# Values estimated by a neural network (not simulated directly)

We ran ML-r2SCAN on Cs2ZnZrS4 in Fddd and found that its high-frequency relative permittivity is 3.69.